Machine-learning estimates, not calculations

ZrO2, vacancy-mediated Sr_Zr (V_Zr partner), q = -6, tetragonal; ML-estimated r2SCAN; migration energy 3.16 eV